ML estimates for real and hypothetical materials:

compound & symmetry & method & ε_inf \\
\hline
orthorhombic BaCaDy4O8 & Pmc21 & ML-PBE0 & 3.76 \\
orthorhombic BaSr3O4 & Cmmm & ML-r2SCAN and HSE06 & 3.44 \\
RbAl(TeO4)2 & P-3m1 & ML-HSE & 2.70 \\
monoclinic NdBiO4 & C2/c & ML-HSE & 4.75 \\